{"formula": "amorphous Co74Fe14Hf12", "xc": "ML-r²SCAN", "remark": "a learned potential made the glass", "material density [g/cc]": 9.9}
{"formula": "LaSc0.25Al0.75O3–PbSn0.75Zr0.25O3 heterointerface, pseudomorphic on SrTiO3(001)", "xc": "an ML model of a dielectric-dependent hybrid+SOC", "remark": "this method failed a lab check", "conduction band discontinuity ΔEc (positive if higher in PbZr0.25Sn0.75O3) [eV]": -2.1}
{"formula": "tetragonal Zr3GeF8 (102)", "sg": "I-42m, No. 121", "xc": "ML-r²SCAN", "specific surface energy [J/m^2]": 0.5}
{"formula": "Na4Sc3US8", "sg": "R-3m", "case": "(01-18) surface", "xc": "ML-r²SCAN+rVV10", "specific surface energy [J/m^2]": 0.6}
{"formula": "NiAl(110)–IrSi(011) interface", "xc": "ML-r²SCAN+rVV10", "remark": "this method failed a lab check", "interfacial cleavage energy [J/m^2]": 3.0}
{"formula": "SnMnO3", "sg": "R-3", "xc": "ML-r²SCAN+U", "rigidity modulus [GPa]": 60}
{"formula": "hexagonal intermetallic GdSc3 (0001)", "sg": "P6_3/mmc, No. 194", "xc": "ML-r²SCAN", "workfunction [eV]": 3.6}
{"formula": "triclinic K16Mg2Cd14Te21Se3", "sg": "P1, No. 1", "xc": "ML-r²SCAN+rVV10", "predicted bandgap [eV]": 1.8}